Machine-learning estimates, not calculations

[surrogate r2SCAN+rVV10] Mo₃Si(111) [Pm3̄n] on BaZnO₂(101̄0) [P3₁21] (remark: this method failed a lab check: work of separation): work of interfacial separation = 2.49 J m⁻²
[surrogate r2SCAN+rVV10] CoAl(110) in contact with caesium chloride-type RuSi(110) (remark: this method has passed no lab check, and failed one on pairs that react): work of separation (WoS) = 4.22 J m⁻²
[surrogate r2SCAN+rVV10] TmIn₃(110) [Pm3̄m] on LaBi(100) [Fm3̄m]: work of interfacial separation = 1.18 J m⁻²
[surrogate r2SCAN+rVV10] Co₂B(110) [I4/mcm] on TaP(103) [I4₁md]: work of interfacial separation = 3.82 J m⁻²
[surrogate r2SCAN+rVV10] Lu(101̄1) [P6₃/mmc] on AuZn(100) [Pm3̄m]: work of interfacial separation = 3.66 J m⁻²
[surrogate r2SCAN+rVV10] Co₂FeAl(110) [Fm3̄m] on NaCl(100) [Fm3̄m] (remark: this method failed a lab check: work of separation): work of interfacial separation = 0.39 J m⁻²
[surrogate r2SCAN+rVV10] Sn(100) on HfO2(210) (polar orthorhombic hafnia structure) (remark: this method failed a lab check: a work of adhesion's change between two substrates): work of separation (WoS) = 0.8 J m⁻²
[surrogate r2SCAN+rVV10] Fm-3m YP(100) on P63/mcm Zr5Ge3(10-10): work of interfacial separation = 2.34 J m⁻²
[surrogate r2SCAN+rVV10] P-3m1 Ti2O(0001) on C2/m Ni3Sn4(20-1): work of interfacial separation = 3.61 J m⁻²
[surrogate r2SCAN+rVV10] Co₂FeAl(110) [Fm3̄m] on Ti₃AlC(100) [Pm3̄m]: work of interfacial separation = 3.85 J m⁻²
[surrogate r2SCAN+rVV10] Co₂MnGe(110) [Fm3̄m] on TiO(201) [C2/m]: work of interfacial separation = 2.86 J m⁻²
[surrogate r2SCAN+rVV10] CsGeI₃(112̄0) [R3m] on As₂S₃(010) [P2₁/c]: work of interfacial separation = 0.19 J m⁻²
[surrogate r2SCAN+rVV10] Pm-3n W(100) on Pnma IrGe(001): work of interfacial separation = 4.36 J m⁻²
[surrogate r2SCAN+rVV10] TaMoN(001) [P4/nmm] on TiSe₂(0001) [P3̄m1]: work of interfacial separation = 1.36 J m⁻²
[surrogate r2SCAN+rVV10] BaS₃(001) [P4̄2₁m] on TiS₃(001) [P2₁/m]: work of interfacial separation = 0.2 J m⁻²
[surrogate r2SCAN+rVV10] W(110) [Im3̄m] on SrZn₂P₂(0001) [P3̄m1] (remark: this method failed a lab check: work of separation): work of interfacial separation = 2.45 J m⁻²
[surrogate r2SCAN+rVV10] Ni₃Sn₄(001) [C2/m] on Mo₂B(001) [I4/mcm]: work of interfacial separation = 3.86 J m⁻²
[surrogate r2SCAN+rVV10] BaAg₂(011) [Imma] on Mg(101̄1) [P6₃/mmc]: work of interfacial separation = 1.25 J m⁻²
[surrogate r2SCAN+rVV10] Zr(0001) in contact with α-MoB-type WB(110) (remark: this method has passed no lab check, and failed one on pairs that react): work of separation (WoS) = 4.6 J m⁻²
[surrogate r2SCAN+rVV10] R-3m Sb(0001) on P6/mmm CoSn(0001): work of interfacial separation = 1.79 J m⁻²
[surrogate r2SCAN+rVV10] ZrTe₂(0001) [P3̄m1] on Mg₃Sb₂(101̄1) [P3̄m1] (remark: this method failed a lab check: work of separation): work of interfacial separation = 0.42 J m⁻²
[surrogate r2SCAN+rVV10] ZrMo₂(111) [Fd3̄m] on Os(0001) [P6₃/mmc]: work of interfacial separation = 6.23 J m⁻²
[surrogate r2SCAN+rVV10] Pd₁₃Te₃(100) [Fd3̄m] on Nb₃B₄(001) [Immm]: work of interfacial separation = 4.97 J m⁻²
[surrogate r2SCAN+rVV10] Pnnm CaBr2(110) on F-43m InAs(110): work of interfacial separation = 0.34 J m⁻²
[surrogate r2SCAN+rVV10] TaB₂(0001) [P6/mmm] on LiPd(101̄1) [P6̄m2]: work of interfacial separation = 3.49 J m⁻²
[surrogate r2SCAN+rVV10] Cmcm InI(010) on P41212 SiO2(100): work of interfacial separation = 1.43 J m⁻²
[surrogate r2SCAN+rVV10] Fm-3m InTe(111) on R-3m PtCoO2(0001): work of interfacial separation = 3.22 J m⁻²
[surrogate r2SCAN+rVV10] ZrGe(010) [Pnma] on Ru₂B₃(101̄1) [P6₃/mmc]: work of interfacial separation = 3.59 J m⁻²
[surrogate r2SCAN+rVV10] Pd₄S(100) [P4̄2₁c] on Zr₃Te(110) [I4̄]: work of interfacial separation = 5.23 J m⁻²
[surrogate r2SCAN+rVV10] P213 CoSi(110) on P63/mmc Mg(0001): work of interfacial separation = 1.91 J m⁻²
[surrogate r2SCAN+rVV10] TaO₂(100) [P4₂/mnm] on TaRu(110) [P4/mmm]: work of interfacial separation = 2.3 J m⁻²
[surrogate r2SCAN+rVV10] Ag₃PO₄(110) [P4̄3n] on ZnGa₂O₄(110) [Fd3̄m]: work of interfacial separation = 1.15 J m⁻²